# Predictions of a model fitted to DFT for real and hypothetical materials

| Crystal | Space group | Functional | Result |
|---|---|---|---|
| KGd2CuS4 | No. 63 | ML-DFT-HSE06 | electronic permittivity 5.5 |
| Hf(0001) in contact with CaCO3(10−14) | - | ML-r²SCAN+rVV10 with HSE06 band edges | electron barrier 2.5 eV |